Rough figures, taken from calculations and perturbed at random

formula & space group & case & theory & remark & result \\
\hline
HfZrO4 & Pc & V_Hf-V_O complex, an ordered alloy & approximate HSE06 & the host may rearrange around v_Hf–v_O(+2); a lower state of v_Hf–v_O(+2) may be missing; the host may rearrange around v_Hf–v_O(+1) & location of ε(+2/+1) above the valence band edge 1.4 eV \\
α-Al2O3 & - & Hf at an Al site beside Cl replacing an O atom & approximate HSE06 & Cl_O–Hf_Al(0) has rearranged away from the named sites; the host may rearrange around Cl_O–Hf_Al(0); the host may rearrange around Cl_O–Hf_Al(-2) & (0/-2) level measured from the valence band maximum 7.57 eV \\